Estimates for ideal, clean interfaces

## rhombohedral KLaO₂ (101̄4)/tetragonal ZnF₂ (100)
ML-predicted r2SCAN+rVV10 results
work of separation: 0.66 J/m^2

## cubic TaIr₃ (100)/hexagonal Co (101̄1)
ML-predicted r2SCAN+rVV10 results
work of separation: 5.16 J/m^2

## cubic TmAu (111)/cubic NiSi₂ (111)
ML-predicted r2SCAN+rVV10 results
work of separation: 2.67 J/m^2

## tetragonal Hf₂Ge (101)/cubic LuS (100)
ML-predicted r2SCAN+rVV10 results
work of separation: 1.7 J/m^2

## hexagonal Hf₂S (0001)/cubic Ca (111)
ML-predicted r2SCAN+rVV10 results
work of separation: 2.54 J/m^2

## orthorhombic Sr₂SnS₄ (100)/cubic CsF (110)
ML-predicted r2SCAN+rVV10 results
work of separation: 0.73 J/m^2

## orthorhombic BaCu₂S₂ (001)/cubic LuNiSb (110)
ML-predicted r2SCAN+rVV10 results
work of separation: 1.96 J/m^2

## orthorhombic BaPd (010)/cubic TmNiSb (110)
ML-predicted r2SCAN+rVV10 results
remark: this method failed a lab check: work of separation
work of separation: 1.33 J/m^2

## Fm-3m Pb(110) on Fm-3m RbH(100)
ML-predicted r2SCAN+rVV10 results
remark: this method failed a lab check: work of separation
work of separation: 0.4 J/m^2

## orthorhombic Pd₃B (110)/monoclinic MoTe₂ (001)
ML-predicted r2SCAN+rVV10 results
work of separation: 1.15 J/m^2

## Ce (001) on a B-terminated HfB₂ (0001) substrate
ML-predicted r2SCAN+rVV10 results
remark: this method has passed no lab check, and failed one on pairs that react
work of separation: 5.06 J/m^2

## orthorhombic Ti₆Ge₅ (010)/cubic Th (100)
ML-predicted r2SCAN+rVV10 results
work of separation: 2.64 J/m^2

## R-3m RbYS2(11-20) on Fm-3m BaO(100)
ML-predicted r2SCAN+rVV10 results
work of separation: 0.71 J/m^2

## Pnnm NiSb2(010) on P213 RuSi(110)
ML-predicted r2SCAN+rVV10 results
remark: this method failed a lab check: work of separation
work of separation: 2.14 J/m^2

## Fm-3m TiN(100) on P-6m2 LiPd(10-10)
ML-predicted r2SCAN+rVV10 results
work of separation: 1.96 J/m^2

## P4/mmm TiAl(001) on Cmc21 Sr2Nb2O7(010)
ML-predicted r2SCAN+rVV10 results
remark: this method failed a lab check: work of separation
work of separation: 2.47 J/m^2